Learned estimates of DFT results for possibly hypothetical materials.

amorphous Mg42Si33Al25 oxide / an ML model of a learned potential / mass density (ρ): 2.7 g cm⁻³
amorphous GeSiTeSe (atomic ratio Ge:Si:Te:Se = 38:10:33:19) / ML-r²SCAN (remark: a learned potential made the glass) / ε(0): 20
ML phosphorene/Pd(111) interface / ML-r2SCAN+rVV10 / work of adhesion W_adh for rigid separation: 2.8 J m⁻²
Ag1 Cu1 Si1 Te4 Zn1 in No. 7, point defect H_i / an ML model of the study of a defect (r2SCAN, against HSE06's band edges) (remark: further charges may be stable) / defect formation energy at mid-gap under the most favorable growth conditions: 1.5 eV
Si0.46875Ge0.5Sn0.03125/Si0.78125Ge0.21875 on Si(001) / ML-HSE06 + SOC (remark: this method failed a lab check) / conduction band offset E_c(second layer) − E_c(first layer): -0.1 eV
CoFe3Ge8 in Pm-3m, (111) surface / ML-RPBE / N adsorption energy (RPBE): 0.7 eV
amorphous Ge25Sb22Si8S45 / ML-HSE (remark: a learned potential made the glass) / estimated gap without tail states: 1.9 eV
film of La0.7P0.3O1.8 on GaN / ML-r2SCAN with hybrid band edges (remark: a learned potential made the glass; this method failed a lab check) / conduction band offset (insulator relative to the semiconductor): 2.7 eV
Ba4 Cu1 Rh1 in No. 10 / ML-r2SCAN+rVV10 / B_0: 13 GPa
As3 Pb1 S6 in No. 155 / ML-r2SCAN+rVV10 / effective mass (holes): 1.7 m_0
CdAl4P4Se in R3m / ML-r2SCAN and r2SCAN+rVV10 / static ε_r: 10
Au8 Mg2 Nb1 Ta1 in No. 2 / ML-r²SCAN / rigidity modulus: 43 GPa